Machine-learning estimates, not calculations

monoclinic HfO2 (P21/c), Fe on Hf's site next to P on Hf's site / estimated HSE06 / binding energy (positive if they attract) (Fe_Hf(0) + P_Hf(+1) → Fe_Hf–P_Hf(+1)) 0.36 eV
α-Al2O3, complex of the aluminum vacancy and a vacancy on the aluminum site / estimated HSE06 / fixed-charge binding energy (q = -4) -0.17 eV